Estimated by a model fitted to DFT

## P4/mbm V3B2(100) on P4/nmm PbClF(001)
estimated r2SCAN+rVV10 results
remark: this method failed a lab check: work of separation
work of separation: 1.57 J/m²

## Fd-3m MgRh2O4(100)/Fd-3m ZnRh2O4(100)
estimated r2SCAN+rVV10 results
work of separation: 4.63 J/m²

## P4/nmm CuMnAs(100) on P-3m1 PtSe2(0001)
estimated r2SCAN+rVV10 results
work of separation: 1.09 J/m²

## Pm-3m Ti3InN(100) on Pnma Sb2Se3(101)
estimated r2SCAN+rVV10 results
remark: this method failed a lab check: work of separation
work of separation: 2.09 J/m²

## P63/mmc Ru(10-10)/I-42d ZnSnAs2(110)
estimated r2SCAN+rVV10 results
remark: this method failed a lab check: work of separation
work of separation: 2.81 J/m²

## Fm-3m Na2Se(110) on F-43m AlP(110)
estimated r2SCAN+rVV10 results
work of separation: 0.68 J/m²

## Fm-3m Ag(100)/P6422 TaSi2(10-10)
estimated r2SCAN+rVV10 results
work of separation: 2.2 J/m²

## P6422 TaSi2(10-10)/I41/amd WB(001)
estimated r2SCAN+rVV10 results
work of separation: 3.51 J/m²

## R-3m RbLuO2(0001) on Pbca PdSe2(001)
estimated r2SCAN+rVV10 results
work of separation: 0.42 J/m²

## Pm-3m HoTl(100) on C2/m CuAl(001)
estimated r2SCAN+rVV10 results
work of separation: 3.18 J/m²

## interface between Ni(111) and B-terminated aluminium diboride-structured ZrB2(0001)
estimated r2SCAN+rVV10 results
remark: this method has passed no lab check, and failed one on pairs that react
work of separation: 5.42 J/m²

## P63/mmc V2AlC(0001)/R-3c Ga2O3(0001)
estimated r2SCAN+rVV10 results
remark: this method failed a lab check: work of separation
work of separation: 3.41 J/m²

## Pm-3m SmRh(110)/F-43m AlP(110)
estimated r2SCAN+rVV10 results
remark: this method failed a lab check: work of separation
work of separation: 1.92 J/m²

## Pm-3m BaNbO3(100) on C2/m CuAl(001)
estimated r2SCAN+rVV10 results
work of separation: 2.15 J/m²

## Pm-3m Ca3SnO(100)/Pnma BaCl2(100)
estimated r2SCAN+rVV10 results
work of separation: 0.61 J/m²

## P21/m MoTe2(001)/P-6m2 MoP(10-10)
estimated r2SCAN+rVV10 results
work of separation: 0.56 J/m²

## P-6m2 WC(10-10)/P212121 As2O5(100)
estimated r2SCAN+rVV10 results
remark: this method failed a lab check: work of separation
work of separation: 1.64 J/m²

## I4/mmm Mn2Au(103)/I4/mmm In(101)
estimated r2SCAN+rVV10 results
work of separation: 1.89 J/m²

## Pm-3m LaZn(100)/P63/mcm Y5Ge3(10-10)
estimated r2SCAN+rVV10 results
work of separation: 2.17 J/m²

## Fd-3m YRh2(111)/R-3m NaScO2(0001)
estimated r2SCAN+rVV10 results
remark: this method failed a lab check: work of separation
work of separation: 2.09 J/m²

## P-31m Ta2N(11-2-1) on I41/amd CaCrO4(101)
estimated r2SCAN+rVV10 results
remark: this method failed a lab check: work of separation
work of separation: 2.57 J/m²

## interface between Pd(001) and bixbyite-structured Sc2O3(110)
estimated r2SCAN+rVV10 results
remark: this method failed a lab check: a work of adhesion's change between two substrates
work of separation: 1.34 J/m²

## F-43m VFeSb(110) on Pnna BiTaO4(010)
estimated r2SCAN+rVV10 results
work of separation: 0.57 J/m²

## Fm-3m CaF2(111)/R-3m Bi2Te2S(0001)
estimated r2SCAN+rVV10 results
work of separation: 0.22 J/m²

## Fm-3m HfB12(111)/Fm-3m LuS(100)
estimated r2SCAN+rVV10 results
work of separation: 3.58 J/m²

## P3121 BeF2(01-11)/Fm-3m MgO(100)
estimated r2SCAN+rVV10 results
work of separation: 0.87 J/m²

## P4/mmm TaRu(101)/I4/mcm CoSn2(110)
estimated r2SCAN+rVV10 results
work of separation: 3.12 J/m²

## Pm-3n Nb3Au(110)/I-43d Sc4C3(110)
estimated r2SCAN+rVV10 results
remark: this method failed a lab check: work of separation
work of separation: 3.16 J/m²

## Fm-3m Au(111)/Fm-3m Al(110)
estimated r2SCAN+rVV10 results
work of separation: 2.49 J/m²

## Fd-3m LaRu2(111)/P4/nmm BiOCl(001)
estimated r2SCAN+rVV10 results
remark: this method failed a lab check: work of separation
work of separation: 0.92 J/m²

## Fd-3m YPt2(111) on Im-3m Na(110)
estimated r2SCAN+rVV10 results
work of separation: 1.61 J/m²

## Fm-3m Cu(100)/Fm-3m Ca(111)
estimated r2SCAN+rVV10 results
work of separation: 2.19 J/m²